crystal, symmetry, method, remark, result
monoclinic Ag₂YGdSe₄, Cc, ML-r2SCAN+rVV10, -, maximum longitudinal phonon frequency at the Gamma point 219 cm⁻¹
triclinic C₁₄H₂₈S₂O₄, P-1, ML-r2SCAN+rVV10 shifted to the HSE06 gap, -, photon energy hν at the 1 per micron onset of direct absorption 6.4 eV
orthorhombic Co₅InSc₂Zr₁₂Mg₂, Imm2, ML-r²SCAN, -, intensity reflection coefficient at 633 nm 56 %
tetragonal Hg₂MgBS₄, I-4, ML-r²SCAN, -, zero-point vibrational energy (ZPVE) 45 meV atom⁻¹
tetragonal InPd₆V, P4/mmm, ML-r²SCAN, -, ρλ 19 ×10⁻¹⁶ Ω m²
orthorhombic EuFrCl₃, Cmcm, ML-r2SCAN+rVV10, -, hole density-of-states effective mass 25 mₑ
"melt-quenched amorphous Mo–Fe–Ni (41 at.% Mo, 34 at.% Fe and 25 at.% Ni)", -, ML-r²SCAN, a learned potential made the glass, bond length (mean) 2.68 Å
Na2Ni31O32, R-3m, ML-r2SCAN+U, -, energy by which FM order is favored over the best competing order -116 meV per magnetic atom